orthorhombic InSbS3 (Pnma), S_Sb center by ML-r2SCAN with HSE06 band edges (remark: further charges may be stable) → E(0/1−) - E_VBM 1.0 eV
monoclinic PrYS3 (P21/m), Co_Y center by ML-DD-RSH-CAM (remark: further charges may be stable; 4f levels left out) → E(0/1−) - E_VBM 0.5 eV
monoclinic ZnMg2As2 (P21/m), Ta_Zn center by ML-HSE06 (remark: further charges may be stable) → E(0/1−) - E_VBM 1.2 eV
tetragonal Cd2Si3Se8 (P-4), V_Si center by ML-HSE06 (remark: further charges may be stable) → E(0/1−) - E_VBM 1.6 eV
Zr3WS8 (P312), Zr vacancy by ML-r2SCAN with HSE06 band edges (remark: further charges may be stable) → E(0/1−) - E_VBM 0.3 eV
rhombohedral Sc4Ba3O9 (R-3m), Cs_Ba center by ML-HSE06 (remark: further charges may be stable) → E(0/1−) - E_VBM 0.5 eV
orthorhombic Ba5Ge2N6 (P212121), N_i center by ML-r2SCAN with HSE06 band edges (remark: further charges may be stable) → E(0/1−) - E_VBM 1.6 eV
tetragonal ordered AlAs0.5P0.5 (P-4m2), C_As center by ML-r2SCAN+rVV10 with HSE06 band edges (remark: further charges may be stable) → E(0/1−) - E_VBM 0.0 eV
TeO3 (R-3c), N on Te's site by ML-r2SCAN with HSE06 band edges (remark: further charges may be stable) → E(0/1−) - E_VBM 2.0 eV
tetragonal ErPO4, C_O center by ML-r2SCAN with HSE06 band edges (remark: further charges may be stable; 4f levels left out) → E(0/1−) - E_VBM 4.2 eV
orthorhombic BaSi2O5, N_O center by ML-HSE06 (remark: further charges may be stable) → E(0/1−) - E_VBM 2.5 eV
AgCd2AlTe4 (I-42m), Au on Al's site by ML-r2SCAN+rVV10 with HSE06 band edges (remark: further charges may be stable) → E(0/1−) - E_VBM 0.6 eV